Predictions of a model fitted to DFT for real and hypothetical materials (not first-principles results):

With ML-r²SCAN+rVV10 with HSE06 band edges, we obtain for Co(0001) on top of X2 oxyorthosilicate-structured Y2SiO5(001) an electron barrier of 3.24 eV.
With ML-r²SCAN with HSE06 band edges, we obtain for a vacant scandium site (VSc) in ordered Sc0.5Al0.5N in I-42d, #122 (at the defect's most favorable μ limit) (remark: further charges may be stable) a formation energy with Fermi level in mid gap of 5.67 eV.
With ML-r²SCAN with hybrid band edges, we obtain for amorphous Hf0.6La0.4O1.8 on GaAs (remark: a learned potential made the glass; this method failed a lab check) an electron barrier of 2.09 eV.
Calculations on MnSn2BN3 in Pca21 with ML-DFT-r2SCAN yield a shear modulus of 30.5 GPa.
Calculations on non-crystalline Ge0.1Te0.28Se0.53S0.09 with ML-r²SCAN+rVV10 (remark: a learned potential made the glass) yield a Young's modulus of 15.2 GPa.
Calculations on V3(O2)F13 in C2, #5 with ML-r²SCAN+U yield a hole mass of 28.1 m_e.
Calculations on the (105) surface of LaTi2Pt2 in I4/mmm with an ML model of the study of adsorption in HSE06+D4 (starting from r²SCAN's structures) yield an adsorption energy of H2O by HSE06+D4 of -1.08 eV.
With ML-r²SCAN+U, we obtain for Mg5MnV2O8 in Pm a shear modulus of 115 GPa.
Calculations on amorphous Ba33Ag15In6Te46 with ML-r²SCAN+rVV10 (remark: a learned potential made the glass) yield a formation energy of -1.05 eV/atom.
With ML-DFT-r2SCAN, we obtain for intermetallic Ca2Zr3Ga8Sn in R-3m, #166 a formation energy of -0.54 eV per atom.
With ML-DFT-r2SCAN, we obtain for intermetallic MgGaAl3 in P2_1/m, #11 a bulk modulus of 66 GPa.
With ML-r²SCAN+rVV10, we obtain for the (010) face of Mg2BeTe3 (magnesium beryllium telluride) in Cc, #9 an ionization potential of 5.90 eV.